# Learned estimates of DFT results for possibly hypothetical materials (not calculations)

According to ML-HSE06 with spin–orbit coupling, Zn0.125Mg0.875S0.875Se0.125/Zn0.75Cd0.25S0.625Se0.375 on Si0.75Ge0.25(001) (remark: this method failed a lab check) has a hole barrier from the first layer into the second of -0.96 eV.
According to ML-HSE06 with spin–orbit coupling, Al0.375Ga0.625As/AlAs0.1875Sb0.8125 on In0.1875Al0.6875Ga0.125P(110) (remark: this method failed a lab check) has a hole barrier from the first layer into the second of -0.81 eV.
According to ML-HSE06 with spin–orbit coupling, an In₀.₉₃₇₅Al₀.₀₆₂₅As₀.₉₃₇₅Sb₀.₀₆₂₅/GaSb heterostructure on InAs(001) (remark: this method failed a lab check) has a hole barrier from the first layer into the second of -0.55 eV.
According to ML-HSE06 with spin–orbit coupling, In0.5Ga0.5P0.875Sb0.125/AlAs0.9375P0.0625 on GaAs(001) (remark: this method failed a lab check) has a hole barrier from the first layer into the second of 0.53 eV.